1. tetragonal AgCu$_3$La$_2$Si$_4$ (P$\bar{4}$m2, tetragonal): ML-DFT-r2SCAN interband ε2 (0.5 eV) 52
2. tetragonal AlYLi$_2$Te$_4$ (I$\bar{4}$, tetragonal): ML-r2SCAN+rVV10 highest phonon frequency 361 cm-1
3. Ta5NbW4 (P4/mmm): ML-DFT-r2SCAN rms Fermi velocity 6.08 ×10⁵ m/s
4. cubic HfMg$_6$Se$_8$ (Fm$\bar{3}$m, cubic): ML-DFT-HSE06 birefringence 0.001